ML-r2SCAN+rVV10 predicts that LaSrNiGa (Immm) has a ρλ along the worst axis of 38.2 ×10⁻¹⁶ Ω m².

ML-r2SCAN predicts that Ir<sub>4</sub>TiAl<sub>3</sub> (R-3m) has a ρλ along the worst axis of 22.9 ×10⁻¹⁶ Ω m².

ML-r2SCAN predicts that LaIrSn (Pnma) has a ρλ along the worst axis of 32.3 ×10⁻¹⁶ Ω m².

ML-r2SCAN gives Sr2RhNiN (P4/mmm) a ρλ along the worst axis of 104 ×10⁻¹⁶ Ω m².